Approximate values from a learned model (not calculations)

Within ML-r²SCAN shifted to the HSE06 gap, NbO(VO4) (space group P-1) is found to have a refractive index along the c axis at 589 nm of 2.35.
Tl2BaS2 (space group R-3m) was studied in ML-r²SCAN+rVV10 shifted to the HSE06 gap, where its refractive index along the c axis at 589 nm equals 2.94.
NaPbScCl6 (space group P-31c) was studied in ML-r²SCAN+rVV10 shifted to the HSE06 gap, where its refractive index along the c axis at 589 nm equals 1.89.
CsAg5Se3 (space group P6422) was studied in ML-r²SCAN+rVV10 shifted to the HSE06 gap, where its refractive index along the c axis at 589 nm equals 3.11.
BaAgP (space group P6_3/mmc) was studied in ML-r²SCAN+rVV10 shifted to the HSE06 gap, where its refractive index along the c axis at 589 nm equals 3.61.
Within ML-r²SCAN shifted to the HSE06 gap, BaMg(SO4)2 (space group C2/m) is found to have a refractive index along the c axis at 589 nm of 1.60.
BaCaZr4Ge2O15 (space group Cm) was studied in ML-r²SCAN shifted to the HSE06 gap, where its refractive index along the c axis at 589 nm equals 1.93.
Within ML-r²SCAN+U shifted to the HSE06 gap, NaMnAsO4 (space group Pnma) is found to have a refractive index along the c axis at 589 nm of 1.75.
Na3Sc3TeO8 (space group P1) was studied in ML-r²SCAN shifted to the HSE06 gap, where its refractive index along the c axis at 589 nm equals 1.91.
Within ML-r²SCAN+rVV10 shifted to the HSE06 gap, Ba6MgSiSb2O6 (space group Pban) is found to have a refractive index along the c axis at 589 nm of 2.72.
NiMn(SeO4)2 (space group P-3m1) was studied in ML-r²SCAN+U shifted to the HSE06 gap, where its refractive index along the c axis at 589 nm equals 1.85.
Na2PdIrF8 (space group P-1) was studied in ML-r²SCAN shifted to the HSE06 gap, where its refractive index along the c axis at 589 nm equals 1.72.